Surrogate-model predictions

{"compound": "P6422 TaSi2(0001) on P-6m2 WN(0001)", "method": "estimated r²SCAN+rVV10", "ideal work of separation [J/m2]": 6.13}
{"compound": "cubic CdF2(111)/rhombohedral MgPSe3(0001) interface", "method": "estimated r²SCAN+rVV10", "ideal work of separation [J/m2]": 0.39}
{"compound": "fluorite-type HgF2(100)/trigonal AgScSe2(10-12) interface", "method": "estimated r²SCAN+rVV10", "ideal work of separation [J/m2]": 1.43}
{"compound": "orthorhombic Pd2B(110)/orthorhombic NiSi(011) interface", "method": "estimated r²SCAN+rVV10", "ideal work of separation [J/m2]": 2.56}